Machine-learned estimates follow: all values approximate what the named method would give, and none is a calculation or measurement. Some random noise has been added.

The relaxed separation energy per unit area for Ag(001) in contact with polar orthorhombic hafnia-structured HfO2(210) across an interface containing S at an areal density of 6.1 nm^-2 (remark: this method failed a lab check: a work of adhesion's change between two substrates), according to estimated r²SCAN+rVV10, is about 0.87 J/m².
For the interface between Rh(111) and MgO(110) containing 0.15 ML of H (remark: this method failed a lab check: a work of adhesion's change between two substrates), the work of separation (relaxed separated slabs minus the joined interface, per unit area, with the impurity on its preferred side) at the estimated r²SCAN+rVV10 level of theory is 1.8 J/m².
We report the estimated r²SCAN+rVV10 relaxed work of separation for Ir(001)/YVO4(100) with S impurities at 1.1e15 cm⁻² between film and substrate (remark: this method failed a lab check: a work of adhesion's change between two substrates) as 0.32 J/m².
Estimated r²SCAN+rVV10 | Al(111) in contact with MoO2(010) across an interface containing an amount of S equivalent to 1.25 ML (remark: this method has passed no lab check, and failed one on pairs that react) | separation energy per unit area (after relaxation, impurity kept on the side that minimizes the energy) | about 1.2 J/m²
In this work, the relaxed work of separation for Au(001) in contact with V-ended VB2(0001) across an interface containing N at 1/3 monolayer coverage (remark: not checked against measurements) at the estimated DFT-r2SCAN level is 1.9 J/m².
